Estimates only: a machine-learned model predicted what each named method would give, and no value below is a calculation or measurement. Some random noise has been added.

The segregation energy (dopant energy at the best interface site minus that inside the semiconductor) for an interstitial hydrogen atom located at the SiGe(001)/Na boundary (remark: an idealized interface), according to ML-predicted r2SCAN meta-GGA, is -1.0 eV.
Entry for Agᵢ–Fe_Ge in zinc-blende Si₀.₅Ge₀.₅ (F4̄3m, no. 216, chemically ordered alloy): ML-predicted HSE06 hybrid DFT complex binding energy (positive if bound) for neutral pair from neutral constituents = 1.8 eV.
What does ML-predicted HSE06 hybrid DFT give for the binding energy Eb (neutral pair from neutral constituents, > 0 is attractive) of O on N's site next to Pt on B's site in BN (F-43m)? 1.2 eV.
In ML-predicted r²SCAN+rVV10, the relaxed separation energy per unit area associated with CuAu(101) on Ti-terminated aluminium diboride-type TiB₂(0001) with an amount of manganese equivalent to 0.56 ML between them (remark: this method has passed no lab check, and failed one on pairs that react) is 3.8 J/m2.
Next is C_S-Ru_i in 2H-tungsten disulphide (P6_3/mmc), where ML-predicted HSE06 hybrid DFT puts the complex binding energy (neutral defects, positive = bound) at 2.59 eV.
This section concerns the La_Ge-Ti_Ge associate in Ge, whose complex binding energy (neutral defects, positive means attraction) in ML-predicted HSE06 hybrid DFT is 2.3 eV.
Going by ML-predicted HSE06 hybrid DFT, the binding energy (positive if they attract) (between neutral defects) for the silver–vacancy pair (V_Ge–Ag_Ge) in α-germanium should be 1.2 eV.
According to ML-predicted r²SCAN+rVV10, the work of adhesion (energy per area to part the interface into relaxed surfaces, leaving the impurity where the energy is lower) for an interface holding nitrogen at an areal density of 5.7 nm^-2 between Sr(001) and BaO-terminated cubic perovskite-type BaZrO₃(001) (remark: this method failed a lab check: a work of adhesion's change between two substrates) equals 0.7 J/m2.
The ML-predicted HSE06 hybrid DFT result for the incremental binding energy (separate cluster and interstitial minus the combined complex, all neutral) of the defect in Ge made by adding a single carbon interstitial to the C2V cluster is about 5.1 eV.
We report the ML-predicted r2SCAN meta-GGA work of adhesion (energy per area to part the interface into relaxed surfaces, leaving the impurity where the energy is lower) for an interface holding an amount of nitrogen equivalent to 0.56 ML between Rh(001) and Ga₂O₃(100) (β-gallia type) (remark: not checked against measurements) as 0.4 J/m2.
As for interstitial copper at the junction of Cr (bcc) and SiGe(001) (remark: an idealized interface), the interfacial dopant segregation energy with ML-predicted r2SCAN meta-GGA comes out at about -1.6 eV.
In this work, the trapping energy (energy released when the neutral cluster binds one more neutral interstitial) for the complex formed when an interstitial sulfur atom joins a dopant-vacancy complex of composition Be3V in Si at the ML-predicted HSE06 hybrid DFT level is 6.10 eV.
Method: ML-predicted HSE06 hybrid DFT; property: pair binding energy (neutral pair from neutral constituents, energy released on pairing); structure: Re on La's site next to interstitial Cu in hexagonal La2O3 (P-3m1); value: 2.2 eV.
The ML-predicted HSE06 hybrid DFT result for the binding energy (positive if they attract) (between neutral defects) of a calcium-on-indium substitution neighboring titanium at an interstitial site (Ca_In–Tiᵢ) in zinc-blende InP (F4̄3m, #216) is about 1.77 eV.
Property: bulk-to-interface segregation energy; system: one magnesium atom in place of a host Si atom in the interfacial region of ZrGe/Si(001) (remark: an idealized interface); ML-predicted r2SCAN meta-GGA value: -3.0 eV.
